Output of a DFT surrogate for materials that may not exist (not first-principles results)

Crystal  Theory  Remark  Hole barrier [eV]
Ca₂In/H-terminated diamond (110) contact  ML-r²SCAN with HSE06 band edges  this method failed a lab check  1.07
RhGa/ZnS (001) contact  ML-r²SCAN with HSE06 band edges  this method failed a lab check  1.89
PdCoO₂/β-Ga₂O₃ (100) contact  ML-r²SCAN with HSE06 band edges  this method failed a lab check  2.67
Ta2Co on CdTe(001)  ML-r²SCAN with HSE06 band edges  this method failed a lab check  0.71
V₃Pd/4H-SiC (0001) contact  ML-r²SCAN with HSE06 band edges  this method failed a lab check  2.11
MoRh₃/AlGaAs₂ (001) contact  ML-r²SCAN with HSE06 band edges  this method failed a lab check  0.76
MoPt2Si3 on GaP(001)  ML-r²SCAN with HSE06 band edges  this method failed a lab check  0.95
Ni₂In₃/Si (111) contact  ML-r²SCAN with HSE06 band edges  this method failed a lab check  0.51
TiAl/β-Ga₂O₃ (010) contact  ML-r²SCAN with HSE06 band edges  this method failed a lab check  4.18
TiCu₂Al/3C-SiC (100) contact  ML-r²SCAN with HSE06 band edges  this method failed a lab check  1.80
Rh2Sb on InGaAs2(001)  ML-r²SCAN with HSE06 band edges  this method failed a lab check  0.46
PtZn on ZnS(001)  ML-r²SCAN with HSE06 band edges  this method failed a lab check  1.87
Ir/SiGe (100) contact  ML-r²SCAN with HSE06 band edges  this method failed a lab check  0.20
Ta₂Si/InP (110) contact  ML-r²SCAN with HSE06 band edges  this method failed a lab check  1.05
NbCrN/BAs (001) contact  ML-r²SCAN with HSE06 band edges  this method failed a lab check  0.48
Pd5In3 on GaN(000-1)  ML-r²SCAN with HSE06 band edges  this method failed a lab check  1.09